Machine-learning estimates, not calculations

## HfZrO4 (Pc), Al on Hf's site next to Cd on Zr's site, an ordered alloy
ML-estimated HSE06 results
remark: shallow levels aren't counted
trap level E_t − E_v (-/3-): 1.66 eV

## β-Si3N4, Mn–Sn defect pair (Mn_Si–Sn_Si)
surrogate HSE06 results
remark: shallow levels aren't counted
trap level E_t − E_v (+/0): 1.25 eV